Machine-learning estimates, not calculations

Compound & Symmetry & System & Theory & Energy barrier for diffusion (excluding formation) [eV] \\
\hline
C & Fd-3m & Sb migration by the vacancy mechanism, diamond-cubic, on C's site, paired with a vacancy of C, charge -2 & estimated r2SCAN & 9.33 \\